Estimated by a model fitted to DFT

| Crystal | Space group | Case | Theory | Remark | Result |
|---|---|---|---|---|---|
| B1 MgO | - | nearest-neighbour pair of one As atom in place of a host Mg atom and the Na interstitial | surrogate HSE06 | - | binding energy in the neutral charge state 2.57 eV |
| wurtzite GaN | - | nearest-neighbour pair of a single O atom replacing N and a single Ba atom replacing Ga | ML-HSE06 | - | equilibrium binding energy at mid-gap 1.37 eV |
| MoS2 | - | Pt(i)(+1), bulk 2H | estimated r2SCAN | - | diffusion barrier 0.86 eV |
| wurtzite ZnO | - | Ni on interstitial sites [+1] | ML-predicted HSE06 | - | migration barrier 0.44 eV |
| fcc Pt | - | vacancy-assisted Zn on Pt sites (with V_Pt) | ML-r2SCAN | - | rate-limiting migration barrier 1.31 eV |
| bixbyite In2O3 | Ia-3 | Mn atom at an interstitial site paired with a Mn atom at an interstitial site | estimated HSE06 | shallow levels aren't counted | (+3/+2) level measured from the valence band maximum 1.34 eV |
| 4H-SiC | - | complex of one Ga atom in place of a host Si atom and Cd substituting for Si at nearest-neighbour separation | estimated HSE06 | - | binding energy associated with Cd_Si(+1) + Ga_Si(0) → Cd_Si–Ga_Si(+1) 0.24 eV |
| β-Si3N4 | - | silicon at a nitrogen site paired with strontium at a silicon site | ML-HSE06 | shallow levels aren't counted | +3/+2 ionization level above the VBM 1.28 eV |
| monoclinic HfO2 | - | extra, interstitial Cu atom next to a N_i interstitial | ML-estimated HSE06 | - | binding energy (positive if they attract) (Cu_i(+2) + N_i(+1) → Cu_i–N_i(+3)) -0.03 eV |
| rutile (TiO2) | - | Li-on-Ti substitution with La at a site normally held by Ti as its nearest neighbour | estimated HSE06 | - | binding energy with pair and constituents neutral 1.09 eV |
| LaAlO3 | - | interstitially diffusing Ge in charge state +2, rhombohedral | ML-predicted r2SCAN | - | migration barrier 1.42 eV |
| Ir | Fm-3m | Nb_Ir–V_Ir pair, fcc | estimated r2SCAN | - | activation energy for migration 2.43 eV |
| rutile GeO2 | - | Co_i interstitial next to a Na_i interstitial | estimated HSE06 | shallow levels aren't counted | +4/+3 thermodynamic level (from VBM) 0.19 eV |
| BN | F-43m | nearest-neighbour pair of one Ca atom in place of a host B atom and a single Hf atom replacing B | surrogate HSE06 | shallow levels aren't counted | energy of the 0/-1 transition above the valence band top 5.41 eV |
| wurtzite AlN | P63mc | P_N-Sb_Al complex | ML-estimated HSE06 | - | neutral-state association energy 0.71 eV |
| fluorite CaF2 | - | complex of substitutional Ag on the Ca sublattice and Y in place of one Ca atom | estimated HSE06 | - | energy released by the reaction Ag_Ca(-1) + Y_Ca(+1) → Ag_Ca–Y_Ca(0) 0.56 eV |